These calculated values have been blurred a little, so none is exact

HfO2 (space group Pca21), interstitial La atoms [+3], polar orthorhombic by approximate r2SCAN (remark: In r2SCAN a form with the displaced host atom further from the guest, or the host further rearranged, lies up to 0.3 eV below the lowest compact form; The r2SCAN search in 96 sites also met a path whose top is at only about 2.9 eV) -> kinetic barrier to long-range diffusion (along [0 0 1]) 3.36 eV
HfZrO4 (space group Pc), substitutional F on the O sublattice next to an O atom at an interstitial site, an ordered alloy by approximate HSE06 (remark: the host may rearrange around F_O–O_i(+2); the host may rearrange around F_O–O_i(+1)) -> +2/+1 charge-state transition energy above the VBM 0.74 eV
zinc-blende CdTe, As on Te's site next to a vacancy of Cd by approximate HSE06 (remark: the host may rearrange around As_Te–v_Cd(-1); As_Te–v_Cd can rearrange into a lower defect) -> thermodynamic charge transition level (-1/-2) from the valence band 0.96 eV
alpha-GaN, vacant Ga site and the N vacancy on neighbouring sites by approximate HSE06 -> charge-conserving binding energy for v_Ga(+1) + v_N(+2) → v_Ga–v_N(+3) 2.08 eV
Si-I, extra, interstitial C atom beside a Sb_Si substitution by approximate HSE06 -> binding energy at E_F = mid-gap 0.72 eV
InGaZnO4 (space group P2/m), vacant indium site beside lithium in place of one zinc atom, an ordered alloy by approximate HSE06 (remark: Li_Zn–v_In(+1) can rearrange into a lower defect; the host may rearrange around Li_Zn–v_In(+1); a lower state of Li_Zn–v_In(+1) may be missing; Li_Zn–v_In can rearrange into a lower defect; the host may rearrange around v_In(0)) -> binding energy (positive if they attract) (Li_Zn(+1) + v_In(0) → Li_Zn–v_In(+1)) 1.28 eV
bulk 2H-WSe2, selenium vacancy paired with a V_W vacancy by approximate HSE06 (remark: a lower state of v_Se–v_W(-1) may be missing; the host may rearrange around v_Se–v_W(-2)) -> (-1/-2) level measured from the valence band maximum 0.89 eV
α-Al2O3, C substituting for O and the Hf_Al substitutional defect on neighbouring sites by approximate HSE06 (remark: C_O–Hf_Al(+5) may not be converged; the host may rearrange around C_O–Hf_Al(+5); C_O(+4) may not be converged) -> association energy for C_O(+4) + Hf_Al(+1) → C_O–Hf_Al(+5) -1.9 eV
4H-SiC, single Cl atom replacing C and substitutional P on the C site side by side by approximate HSE06 -> transition level above valence band (+3/+2) 1.23 eV
β-Ga2O3, In_Ga-Ti_Ga pair by approximate HSE06 -> thermodynamic +1/0 level above the valence band 3.63 eV
zinc-blende GaAs (space group F-43m), vacant Ga site immediately neighbouring one Te atom in place of a host As atom by approximate HSE06 (remark: v_Ga can rearrange into a lower defect) -> fixed-charge binding energy (q = -2) 1.28 eV
quartz-type GeO2, one Hf atom in place of a host Ge atom as a nearest neighbour of Al occupying one Ge site by approximate HSE06 (remark: the host may rearrange around Al_Ge–Hf_Ge(+1)) -> transition level for +1/0 relative to the VBM 0.36 eV
wurtzite AlN (space group P63mc), B on Al's site next to B on Al's site by approximate HSE06 -> E(+1/0) − E_VBM 1.07 eV
zircon, ZrSiO4, +2 state of the interstitial Ta atom, unpaired electrons: 1 by approximate r2SCAN -> long-range migration barrier (along [0 0 1]) 0.16 eV
wurtzite ZnO (space group P63mc), Cl on the O site paired with substitutional Cu on the Zn sublattice by approximate HSE06 -> +1/0 ionization level above the VBM 2.48 eV
cubic Y2O3, single Zr atom replacing Y with the Ca_Y substitutional defect as its nearest neighbour by approximate HSE06 -> binding energy (positive if they attract) (Ca_Y(-1) + Zr_Y(+1) → Ca_Y–Zr_Y(0)) 0.03 eV
α-quartz SiO2, complex of substitutional S on the O site and P occupying one Si site at nearest-neighbour separation by approximate HSE06 -> binding energy (positive if they attract) (P_Si(+1) + S_O(0) → P_Si–S_O(+1)) 0.19 eV
bixbyite In2O3, Zn on In's site next to interstitial H by approximate HSE06 -> charge-neutral pair binding energy 2.68 eV
zinc-blende InP, +1 state of Ru interstitial, unpaired electrons: 3 by approximate r2SCAN (remark: The search reached its limit of time before it had tried every likely hop, so a lower path is likelier than usual) -> migration energy (in all three dimensions) 1.39 eV
zinc-blende ZnS (space group F-43m), S vacancy directly beside a single H interstitial by approximate HSE06 -> neutral complex dissociation energy 2.16 eV
monoclinic ZrO2, F on the O sublattice and the Sc-on-Zr substitution on neighbouring sites by approximate HSE06 -> binding energy (positive if they attract) (F_O(+1) + Sc_Zr(-1) → F_O–Sc_Zr(0)) 1 eV
TiO2, W_Ti with a neighbouring V_Ti in the -2 charge state, anatase by approximate HSE06 -> migration barrier (along [1 0 0]) 3.1 eV
C (space group Fd-3m), As in place of one C atom paired with O replacing a C atom by approximate HSE06 -> +2/+1 ionization level above the VBM 0.18 eV
bulk hexagonal BN, one C atom in place of a host N atom with a single Al atom replacing B as its nearest neighbour by approximate HSE06 -> defect-pair binding energy for Al_B(0) + C_N(-1) → Al_B–C_N(-1) -0.26 eV
Sc2O3 (space group Ia-3), -3 state of vacancy-mediated Fe_Sc (V_Sc partner), bixbyite, unpaired electrons: 5 by approximate HSE06 -> migration barrier (in all three dimensions) 2.14 eV
bulk 2H-WS2, O_S-O_S pair by approximate HSE06 -> neutral binding energy 0.33 eV
hexagonal La2O3, Hf_La substitutional defect with the H_i defect as its nearest neighbour by approximate HSE06 -> binding energy for E_F pinned at mid-gap 0.51 eV
Si3N4 (space group P63/m), O interstitial with charge -2, β-phase by approximate r2SCAN -> hopping barrier for long-range diffusion (along [0 0 1]) 0.07 eV
bulk 2H-MoS2, Sn_i [0], unpaired electrons: 2 by approximate r2SCAN (remark: r2SCAN's barrier changed by -0.24 eV from the smaller supercell to the larger, so it may not be converged in the cell's size; In r2SCAN, at the lowest form, 2.0 electrons are in levels that lie above the host's conduction edge or under 0.15 eV below it, so they may be the host's, and the defect may not hold this charge there; In r2SCAN, at the highest saddle, 1.0 electrons are in levels that lie above the host's conduction edge or under 0.15 eV below it, so they may be the host's, and the defect may not hold this charge there; If the spin changes on the way, to 0 unpaired electrons, the barrier in r2SCAN could be as low as 0.82 eV) -> migration barrier (within the (0 0 1) plane) 0.85 eV
SiGe, ordered as zinc blende (the real alloy is random), F_i-F_i complex by approximate HSE06 (remark: F_i–F_i(0) can rearrange into a lower defect; F_i(+1) can rearrange into a lower defect; F_i can rearrange into a lower defect) -> pair binding energy (F_i(-1) + F_i(+1) → F_i–F_i(0)) 0.8 eV
Ge (space group Fd-3m), Fe migration by the interstitial mechanism, diamond-cubic, charge +1, unpaired electrons: 3 by approximate r2SCAN (remark: The search reached its limit of time before it had tried every likely hop, so a lower path is likelier than usual) -> migration enthalpy (in all three dimensions) 0.54 eV
zinc-blende GaSb, Zn_Ga-V_Sb complex by approximate HSE06 (remark: the host may rearrange around Zn_Ga–v_Sb(-2)) -> transition level above valence band (0/-2) 0.98 eV